Ni2Al11 in I-43m by ML-r2SCAN meta-GGA => compressional wave velocity 7.25 km/s